Machine-learning estimates, not calculations

Q: What does ML-HSE06 give for one Si atom in place of a host O atom as a nearest neighbour of the La-on-Hf substitution in monoclinic HfO2 (remark: shallow levels aren't counted)?
A: The thermodynamic charge transition level (+3/+1) from the valence band is 2.87 eV.

Q: What does surrogate HSE06 give for the Sb_C-O_i complex in 4H-SiC?
A: The binding energy (positive if they attract) (Fermi level at the conduction band's bottom) is 1.25 eV.

Task: estimate the ML-HSE06 result for the nearest-neighbour pair of a single Ga interstitial and a single Li interstitial in wurtzite GaN (P63mc).
Answer: binding energy (positive if they attract) (Ga_i(+3) + Li_i(+1) → Ga_i–Li_i(+4)) -1.02 eV

Q: What does ML-predicted r2SCAN give for interstitial Co atoms [+3] in monoclinic ZrO2?
A: The long-range migration barrier is 3.37 eV.

Task: estimate the ML-HSE06 result for P replacing an Al atom next to a Zr_Al substitution in α-Al2O3.
Answer: defect-pair binding energy for P_Al(-4) + Zr_Al(-1) → P_Al–Zr_Al(-5) 1.99 eV